Output of a DFT surrogate for possibly hypothetical materials.

With ML-DFT (r2SCAN), we obtain for a neutral potassium vacancy defect in K₅AtO₆ (space group C2/m) (K-rich conditions) a defect formation energy of 3.9 eV.
With ML-DFT (r2SCAN), we obtain for a neutral oxygen vacancy defect in GaAsO₂ (space group P6₃/mmc) (O-rich conditions) a defect formation energy of 3.8 eV.
Calculations on a neutral Ag vacancy in KAgTe (space group P63/mmc) (Ag-rich) with ML-r²SCAN+rVV10 yield a defect formation energy of 0.2 eV.
Calculations on a neutral barium vacancy defect in Ba₂TbNbO₆ (space group I4/m) (Ba-rich conditions) with ML-DFT (r2SCAN) yield a defect formation energy of 9.2 eV.
With ML-DFT (r2SCAN), we obtain for a neutral niobium vacancy defect in NbRuAs (space group Pnma) (Nb-rich conditions) a defect formation energy of 1.6 eV.
With ML-DFT (r2SCAN), we obtain for a neutral Eu vacancy in EuOsSi2 (space group P21/m) (Eu-rich) a defect formation energy of 3.6 eV.
With ML-DFT (r2SCAN), we obtain for a neutral nickel vacancy defect in Zr₃MoNi (space group Cmcm) (Ni-rich conditions) a defect formation energy of 2.0 eV.
With ML-DFT (r2SCAN), we obtain for a neutral palladium vacancy defect in Pd₆Cu₅Ga (space group Cmmm) (Pd-rich conditions) a defect formation energy of 1.5 eV.
Calculations on a neutral Ni vacancy in Ni2GeB (space group Pmn21) (Ni-rich) with ML-DFT (r2SCAN) yield a defect formation energy of 1.4 eV.
Calculations on a neutral carbon vacancy defect in HfNb₃C₄ (space group Pm3̄m) (C-rich conditions) with ML-DFT (r2SCAN) yield a defect formation energy of 0.1 eV.
Calculations on a neutral oxygen vacancy defect in BaCo₄O₈ (space group R3̄m) (O-rich conditions) with ML-r²SCAN+U yield a defect formation energy of 2.1 eV.
Calculations on a neutral Ni vacancy in HfNiGe (space group F-43m) (Ni-rich) with ML-r²SCANh yield a defect formation energy of 2.1 eV.
Calculations on a neutral boron vacancy defect in CuB₂Mo₄O₁₆ (space group P1̄) (B-rich conditions) with ML-DFT (r2SCAN) yield a defect formation energy of 9.1 eV.
With ML-DFT (r2SCAN), we obtain for a neutral Mn vacancy in MnRu3Si6 (space group P-4c2) (Mn-rich) a defect formation energy of 1.6 eV.
Calculations on a neutral copper vacancy defect in CuAgSi₂ (space group Cmcm) (Cu-rich conditions) with ML-DFT (r2SCAN) yield a defect formation energy of 0.6 eV.
With ML-DFT (r2SCAN), we obtain for a neutral Rh vacancy in RhIn (space group Pm-3m) (Rh-rich) a defect formation energy of 0.6 eV.
Calculations on a neutral Ca vacancy in Ba9SrCa2 (space group P4/mmm) (Ca-rich) with ML-DFT (r2SCAN) yield a defect formation energy of 0.6 eV.
With ML-DFT (r2SCAN), we obtain for a neutral oxygen vacancy defect in Ru₃₄AlO₂ (space group P3̄m1) (O-rich conditions) a defect formation energy of 2.6 eV.
Calculations on a neutral silicon vacancy defect in TiNi₂₇Si₂₆ (space group Pm3̄m) (Si-rich conditions) with ML-DFT (r2SCAN) yield a defect formation energy of -0.8 eV.
With ML-DFT (r2SCAN), we obtain for a neutral manganese vacancy defect in Ra₂MnSi₂O₇ (space group P4̄2₁m) (Mn-rich conditions) a defect formation energy of 4.9 eV.
With ML-DFT (r2SCAN), we obtain for a neutral oxygen vacancy defect in SmLu₃Al₂O₉ (space group P1) (O-rich conditions) a defect formation energy of 6.9 eV.
Calculations on a neutral S vacancy in Cs2ZnGeSe2S2 (space group P1) (S-rich) with ML-DFT (r2SCAN) yield a defect formation energy of 2.0 eV.
Calculations on a neutral cadmium vacancy defect in Cd₁₆OSe₁₅ (space group Im3̄m) (Cd-rich conditions) with ML-r²SCAN+rVV10 yield a defect formation energy of 2.2 eV.
Calculations on a neutral lanthanum vacancy defect in La₂ZnPbO₆ (space group P2₁/c) (La-rich conditions) with ML-DFT (r2SCAN) yield a defect formation energy of 12.3 eV.